Rough figures, taken from calculations and perturbed at random

compound  symmetry  case  functional  remark  result
4H-SiC  P6₃mc  Be-Mg pair (Be_Si–Mg_Si)  approximate HSE06  -  acceptor ionization energy (0/−) 0.36 eV
zincblende SiGe  -  Sn-vacancy pair (Sn_Ge–V_Ge), ordered alloy structure  approximate HSE06  Sn_Ge–v_Ge(-1) can rearrange into a lower defect; Sn_Ge–v_Ge(-2) can rearrange into a lower defect  (−/2−) thermodynamic transition level above the valence band edge 1.22 eV
c-Si  -  Zn-Fe pair (Zn_Si–Feᵢ)  approximate HSE06  at or just beyond a band edge in HSE06  (+/0) thermodynamic transition level above the valence band edge -0.4 eV
monoclinic HfO2  P21/c  C on O's site  approximate HSE06  -  (3+/+) thermodynamic transition level above the valence band edge 2.78 eV